Rough figures, taken from calculations and perturbed at random.

Turning to the Ge-S pair (Ge_Si–S_C) in 4H-silicon carbide (P6₃mc, No. 186), the approximate HSE binding energy (positive if they attract) (between neutral defects) amounts to about -0.21 eV.
We report the approximate HSE energy relative to the main interface site (as an interstitial, in the interface) for Br in an interfacial interstitial site of the Si₀.₇₅Ge₀.₂₅/Si(001) heterostructure (1.69×10¹⁴ per cm²) (remark: the alloy is an ordered stand-in) as -0.03 eV.
Q: What is the approximate r²SCAN free energy of segregation to grain boundaries for Ir solute in Pd at 400 K? A: about -0.17 eV.
This section concerns the CoSi₂(111)–WSSe monolayer (Se side down) interface, whose unrelaxed work of separation in approximate r2SCAN+rVV10 is 0.05 J/m².
Approximate r²SCAN puts the lowest energy found relative to the nearest pair (charge 0, 4.61 Å apart) for the Al-Al pair (Al_Ga–Al_Ga) in IGZO (InGaZnO₄) (P2/m, No. 10, an ordered alloy) at about 0.13 eV.
In approximate HSE, the energy relative to the main interface site (in place of Ga, in the fourth atomic layer of In0.5Ga0.5P) associated with iron incorporated on aluminum, gallium or indium sites at the interface between In₀.₅Al₀.₅P and the In₀.₅Ga₀.₅P(001) substrate (1.55×10¹⁴ per cm²) is about 0.0 eV.
The approximate r²SCAN prediction for the segregation energy at the deepest site of vanadium solute in Ni at 850 K is -0.04 eV.
Approximate r²SCAN migration barrier (in all three dimensions) for migration of the Ge_C–Vac_C pair in carbon (C) (Fd3̄m, No. 227, diamond-cubic, doubly negative): about 8.05 eV.
[approximate HSE] The metastable transition level below conduction band (-1/-2) for the C-Y pair (C_O–Y_Zr) in baddeleyite (zirconia) is 2.36 eV.
System: migration of the Cd_Zn–Vac_Zn pair in zinc sulfide (ZnS) (F4̄3m, No. 216, zinc-blende, doubly negative); functional: approximate r²SCAN; migration barrier (in all three dimensions): about 1.49 eV.
Estimated metastable transition level below conduction band (0/-1) for Be on Ga's site next to Be on Ga's site in wurtzite GaN (P63mc) (approximate HSE): 2.67 eV.
When As on Si's site next to S on O's site in alpha-quartz SiO2 (P3221) is treated with approximate HSE, the transition level above valence band (+1/0) is about 4.7 eV.
We report the approximate HSE06+SOC electron barrier from the first layer into the second for the Si₁₋ₓGeₓ (x = 0.875)/GaAs interface, coherently strained to (110)-oriented GaAs (remark: this method failed a lab check: barrier for electrons) as 0.07 eV.
Within approximate r2SCAN (VASP, relaxed), the segregation energy from the bulk for the As-for-Si substitution at plane 4, site 1 (4-fold coordinated by Si) in a-Ti₀.₅₀Si₀.₅₀-on-Si contact sample 1 comes to about -0.23 eV.
